Surrogate-model predictions

Ti(0001)/Si-terminated RuSi(111) (caesium chloride structure) interface
functional: ML-predicted r2SCAN+rVV10
remark: this method has passed no lab check, and failed one on pairs that react
ideal work of separation: 4.32 J/m²

Ti$_{5}$Se$_{4}$(110) [I4/m]/NaBr(100) [Fm-3m]
functional: ML-predicted r2SCAN+rVV10
remark: this method failed a lab check: work of separation
ideal work of separation: 0.34 J/m²

P-6m2 WC(10-11) on Pnma Mg2SiO4(100)
functional: ML-predicted r2SCAN+rVV10
remark: this method failed a lab check: work of separation
ideal work of separation: 1.3 J/m²

Pm-3m ZrRu(100) on Fm-3m SrCl2(111)
functional: ML-predicted r2SCAN+rVV10
remark: this method failed a lab check: work of separation
ideal work of separation: 0.86 J/m²

Pnma Fe3C(010) on P63/mmc Hf2S(0001)
functional: ML-predicted r2SCAN+rVV10
ideal work of separation: 3.86 J/m²

TaO$_{2}$(110) [P4$_{2}$/mnm]/Pt$_{2}$Si(112) [I4/mmm]
functional: ML-predicted r2SCAN+rVV10
ideal work of separation: 1.53 J/m²

C2/m CuAl(001) on Fm-3m LiI(100)
functional: ML-predicted r2SCAN+rVV10
remark: this method failed a lab check: work of separation
ideal work of separation: 0.63 J/m²

PtAl(110) [P2$_{1}$3]/Os(0001) [P6$_{3}$/mmc]
functional: ML-predicted r2SCAN+rVV10
ideal work of separation: 3.76 J/m²

BeTe(110) [F-43m]/AgCuS(010) [Cmcm]
functional: ML-predicted r2SCAN+rVV10
ideal work of separation: 0.72 J/m²

NbAu$_{2}$(10-10) [P6/mmm]/Mo$_{2}$C(111) [Pbcn]
functional: ML-predicted r2SCAN+rVV10
ideal work of separation: 4.88 J/m²

WSe$_{2}$(0001) [P6$_{3}$/mmc]/HoN(100) [Fm-3m]
functional: ML-predicted r2SCAN+rVV10
ideal work of separation: 0.46 J/m²

La$_{4}$Ti$_{3}$O$_{12}$(01-12) [R-3]/MgB$_{9}$N(0001) [R-3m]
functional: ML-predicted r2SCAN+rVV10
ideal work of separation: 1.95 J/m²

SrS(100) [Fm-3m]/GaO$_{2}$H(100) [Pnma]
functional: ML-predicted r2SCAN+rVV10
ideal work of separation: 0.56 J/m²

Cmcm CaAg(001) on Pm-3m BaMoO3(110)
functional: ML-predicted r2SCAN+rVV10
ideal work of separation: 1.52 J/m²

SrSn(010) [Cmcm]/HfTe$_{2}$(0001) [P-3m1]
functional: ML-predicted r2SCAN+rVV10
ideal work of separation: 0.82 J/m²

Pm-3m VIr3(100) on P63/mmc Cd(0001)
functional: ML-predicted r2SCAN+rVV10
ideal work of separation: 3.19 J/m²

Pt(100) [Fm-3m]/ScPt$_{3}$(110) [Pm-3m]
functional: ML-predicted r2SCAN+rVV10
ideal work of separation: 4.38 J/m²

TaNi$_{2}$(001) [I4/mmm]/GaAs(100) [F-43m]
functional: ML-predicted r2SCAN+rVV10
remark: this method failed a lab check: work of separation
ideal work of separation: 2.96 J/m²

Pt(111) [Fm-3m]/NiB(110) [Cmcm]
functional: ML-predicted r2SCAN+rVV10
ideal work of separation: 3.62 J/m²

Ra(100) [Im-3m]/LiI(100) [Fm-3m]
functional: ML-predicted r2SCAN+rVV10
remark: this method failed a lab check: work of separation
ideal work of separation: 0.36 J/m²

HoRh(110) [Pm-3m]/Si$_{3}$Ge(112) [P-4m2] [diamond structure (110)]
functional: ML-predicted r2SCAN+rVV10
remark: this method failed a lab check: work of separation
ideal work of separation: 2.95 J/m²

HfSi(001) [Pnma]/RbTbSe$_{2}$(0001) [R-3m]
functional: ML-predicted r2SCAN+rVV10
remark: this method failed a lab check: work of separation
ideal work of separation: 0.31 J/m²

MnIr(112) [P4/mmm]/MnSb(10-10) [P6$_{3}$/mmc]
functional: ML-predicted r2SCAN+rVV10
ideal work of separation: 2.67 J/m²

film of cubic Si(111) on cubic Rb₂PtCl₆(111)
functional: ML-predicted r2SCAN+rVV10
ideal work of separation: 1.15 J/m²

LaMg(100) [Pm-3m]/ZrB$_{12}$(100) [Fm-3m]
functional: ML-predicted r2SCAN+rVV10
ideal work of separation: 3.33 J/m²

Ag(001)/NiGe(111) (MnP structure) interface
functional: ML-predicted r2SCAN+rVV10
remark: this method has passed no lab check, and failed one on pairs that react
ideal work of separation: 1.95 J/m²

NbB$_{2}$(11-20) [P6/mmm]/SrCaSn(100) [Pnma]
functional: ML-predicted r2SCAN+rVV10
remark: this method failed a lab check: work of separation
ideal work of separation: 1.83 J/m²

BaPd(010) [Cmcm]/Sc$_{3}$InN(110) [Pm-3m]
functional: ML-predicted r2SCAN+rVV10
ideal work of separation: 1.21 J/m²

NbAu$_{2}$(10-10) [P6/mmm]/SrP(10-10) [P-62m]
functional: ML-predicted r2SCAN+rVV10
remark: this method failed a lab check: work of separation
ideal work of separation: 2.44 J/m²

Fm-3m ZrB12(111) on Pn-3m SiC2N4(111)
functional: ML-predicted r2SCAN+rVV10
remark: this method failed a lab check: work of separation
ideal work of separation: 1.36 J/m²

SnTe(110) [Fm-3m]/Ge(110) [Fd-3m]
functional: ML-predicted r2SCAN+rVV10
ideal work of separation: 0.85 J/m²

R-3m As(0001) on P63/mmc CuScO2(10-10)
functional: ML-predicted r2SCAN+rVV10
remark: this method failed a lab check: work of separation
ideal work of separation: 0.44 J/m²